ML-r2SCAN+rVV10 predicts that the Ca6N2AsP(001) surface in P2_1/c, monoclinic (from the bulk band edges) has a VBM depth below vacuum of 2.5 eV. ML-r2SCAN+rVV10 gives BiTaO4(010) grown on CrCl3(0001) (remark: this method failed a lab check) a work of separation per unit area of 0.2 J/m2. ML-r2SCAN+rVV10 with HSE06 band edges gives the SrWO4(001)/Lu2Si2O7(110) heterojunction an Ev(SrWO4) - Ev(Lu2Si2O7) of -0.4 eV. ML-r2SCAN+rVV10 predicts that a-Al0.81Hf0.19O0.638N0.638 (remark: a learned potential made the glass) has a formation energy per atom of -2.3 eV per atom. ML-HSE gives the (11-20) surface of RbPaSb2 in R-3m (from the bulk band edges) a VBM depth below vacuum of 4.1 eV. ML-r²SCAN predicts that the AlMoRuO6(110) surface in Fmm2, orthorhombic has a surface energy γ of 1.3 J/m2. ML-r²SCAN gives the La3WN5(101) surface in I4/mcm, tetragonal (from the bulk band edges) a VBM depth below vacuum of 3.9 eV. ML-HSE gives Cu2C5NH4SeCl in Pc, monoclinic an estimated VBM–CBM gap of 2.3 eV.